| formula | space group | case | method | remark | result |
|---|---|---|---|---|---|
| Y in contact with 4H-SiC (0001) | - | - | ML-r²SCAN | - | interface energy per unit area 0.6 J/m² |
| a-Ge–Te–Se–S (31 at.% Ge, 22 at.% Te, 23 at.% Se and 24 at.% S) | - | - | ML-r2SCAN+rVV10 | a learned potential made the glass | modulus of elasticity in tension 18 GPa |
| tetragonal Ba<sub>5</sub>Sr<sub>3</sub>Cr<sub>3</sub>Fe<sub>12</sub>AsO<sub>28</sub> | P4/mmm | - | ML-r2SCAN+U | - | hole effective mass m<sub>p</sub>* 2.8 m_0 |
| rhombohedral calcium dialuminate (10-10) surface | R-3 | from the bulk band edges | ML-r²SCAN | - | IP 7.0 eV |
| PtSi on ZnO(10-10) | - | - | ML-r2SCAN with HSE06 band edges | this method failed a lab check | n-SBH -0.1 eV |
| trigonal Pu<sub>3</sub>Tl<sub>3</sub>Au<sub>3</sub>Se<sub>6</sub>S<sub>13</sub> | P-3m1 | - | ML-HSE | - | predicted energy gap 0.4 eV |
| Cs3SrBiZrTe3 | P21/c | - | ML-r2SCAN+rVV10 | - | predicted energy gap 1.6 eV |
| tetragonal Co<sub>5</sub>PbGa | P4/mmm | - | ML-r²SCAN | - | K<sub>0</sub> 124 GPa |
| BeNbFeO5 | I4/m | (321) surface, from the bulk band edges | ML-r2SCAN+U | - | IP 7.3 eV |
| rhombohedral Hf<sub>5</sub>Nb<sub>3</sub>Sn<sub>5</sub>AsP<sub>2</sub> (10-14) surface | R-3m | - | ML-r²SCAN | - | surface energy σ 1.3 J/m² |
| orthorhombic ScAs<sub>3</sub>N<sub>6</sub> | Fdd2 | temperature: 300 | ML-r²SCAN | - | isotope-pure κ<sub>ph</sub> at room temperature, averaged over directions (BTE, r2SCAN) 7 W/mK |
| H-doped Al at 650 K | - | - | ML-r²SCAN | - | Gibbs energy of GB segregation -0.2 eV |
| hexagonal SrAu | P6<sub>3</sub>/mmc | - | ML-GGA-PBEsol | - | electron-phonon resistivity at 300 K 19 μΩ-cm |
| Sr0.5Pb0.5ZrO3/Ba0.5Sr0.5Zr0.25Ti0.75O3 on PbSn0.5Ti0.5O3(001) | - | - | an ML model of a dielectric-dependent hybrid + spin-orbit coupling | this method failed a lab check | valence band offset ΔE<sub>v</sub> (positive if lower in Ba<sub>0.5</sub>Sr<sub>0.5</sub>Zr<sub>0.25</sub>Ti<sub>0.75</sub>O<sub>3</sub>) 0.8 eV |
| Sr2Er3TmSe8 | P-1 | - | ML-r²SCAN | - | electronic part of the relative permittivity at the r²SCAN level 5.9 |
| In (001)/ML WS<sub>2</sub> contact | - | - | ML-r2SCAN+rVV10 with HSE06 band edges | this method failed a lab check | n-SBH 0.5 eV |
| rhombohedral BeSiF<sub>6</sub> | R-3 | native Si interstitial | ML-DD-RSH-CAM | further charges may be stable | (0/1+) thermodynamic transition level above the valence band edge 8.3 eV |
| rhombohedral Al<sub>2</sub>Ti<sub>2</sub>O<sub>7</sub> | R-3 | vacancy-mediated O self-diffusion, ion charge: -2, path: the easiest | ML-r2SCAN on a learned potential's paths | - | migration barrier 0.8 eV |
| BaAl2Cd7As9P7 | I-4m2 | - | ML-r2SCAN+rVV10 | - | elastic shear modulus 28 GPa |
| film of a-Sc<sub>0.6</sub>Si<sub>0.4</sub>O<sub>1.7</sub> on SiGe | - | - | ML-r2SCAN with hybrid band edges | a learned potential made the glass; this method failed a lab check | conduction band offset (Sc<sub>0.6</sub>Si<sub>0.4</sub>O<sub>1.7</sub> relative to SiGe) 2.6 eV |
| trigonal Y<sub>2</sub>ZrTi<sub>6</sub>Si<sub>6</sub> (01-12) surface | P-3m1 | - | ML-r²SCAN | - | surface energy σ 1.7 J/m² |
| rhombohedral Cs<sub>2</sub>Pa<sub>3</sub>OsO<sub>12</sub> | R-3m | - | ML-HSE | - | predicted energy gap 1.3 eV |
| a-HfScO<sub>x</sub> (Hf:Sc = 90:10) | - | - | ML-r2SCAN with HSE06's shift | a learned potential made the glass; this method failed a lab check | predicted optical gap E<sub>opt</sub> from Tauc extrapolation 5.5 eV |
| amorphous Ni67Al17Co16 | - | - | ML-r²SCAN | a learned potential made the glass; the modulus is about 15% above a fully relaxed glass's | modulus of elasticity in tension 131 GPa |
| monoclinic Ta<sub>2</sub>Zn<sub>3</sub>Ga<sub>2</sub> | C2/c | - | ML-r²SCAN | - | Drude plasma frequency 3.4 eV |
| PtGa2 on Si(111), with segregated Pt | - | - | ML-r²SCAN | - | interface energy per unit area 0.1 J/m² |
| rhombohedral Cd<sub>5</sub>Se<sub>4</sub>Te | R3m | temperature: 300 | ML-r²SCAN | - | isotope-pure κ<sub>ph</sub> at room temperature, averaged over directions (BTE, r2SCAN) 4 W/mK |
| amorphous SiO<sub>2</sub>/HfO<sub>2</sub> with a mixed-oxide dipole layer (75% Y, 25% Be) | - | - | ML-r²SCAN | a learned potential made the glass; this method failed a lab check; the HfO2 is largely crystalline | Vth change -0.30 V |
| Immm CsO (011) on top of Cm ScAl<sub>3</sub>N<sub>4</sub> (010) [wurtzite (11-20)] | - | - | ML-r2SCAN+rVV10 with HSE06 band edges | - | valence band offset ΔE<sub>v</sub> (positive if lower in ScAl<sub>3</sub>N<sub>4</sub>) 2.7 eV |
| triclinic MgCdF<sub>4</sub> | P-1 | - | ML-r²SCAN | - | ε<sub>∞</sub> 2.3 |
| CaMg<sub>2</sub> in contact with 4H-SiC (000-1) | - | - | ML-r2SCAN with HSE06 band edges | this method failed a lab check | n-SBH 2.1 eV |
| orthorhombic Si<sub>3</sub>Sr<sub>3</sub>Li<sub>2</sub> | Pmmm | - | ML-r²SCAN | - | predicted energy gap 0.0 eV |